- Zn₂ZrON₂ [P6₃mc]: ML-r2SCAN meta-GGA (remark: without LO-TO splitting) highest optical phonon frequency at Γ 715 cm-1
- amorphous Sb70B30 oxynitride with 29% N: ML-r²SCAN with HSE06's shift (remark: a learned potential made the glass; this method failed a lab check) predicted band gap energy by the Tauc method 3.04 eV
- Sc₂BN [C2/c], neutral B vacancy, B-rich: ML-r2SCAN meta-GGA formation energy 1.41 eV
- Mn₂₄Co₅ [P1]: ML-r2SCAN meta-GGA bulk modulus K 88 GPa
- LaBO₃ (lanthanum borate) [C2/c]: ML-HSE06 hybrid DFT predicted energy band gap 6.68 eV
- InP/CdTe₀.₃₁₂₅Se₀.₆₈₇₅ heterojunction, pseudomorphic on InP(110): ML-HSE06 + SOC (remark: this method failed a lab check) ΔE_c (CdSe₀.₆₈₇₅Te₀.₃₁₂₅ relative to InP) -0.07 eV
- amorphous Al₂O₃-HfO₂-SiO₂ (molar ratio 53.8:40:6.2): ML-r²SCAN with HSE06's shift (remark: a learned potential made the glass; this method failed a lab check) predicted band gap energy by the Tauc method 5.92 eV
- Ba₂SbCl [R-3m]: ML-r²SCAN+rVV10 predicted energy band gap 1.08 eV